Estimated by a model fitted to DFT

When C on O's site next to P on Hf's site in monoclinic HfO2 (space group P21/c) is calculated with ML-estimated DFT-HSE06, the E_b for (C(O)–P(Hf))⁵⁻ from C(O)²⁻ + P(Hf)³⁻ (positive if bound) is -0.4 eV.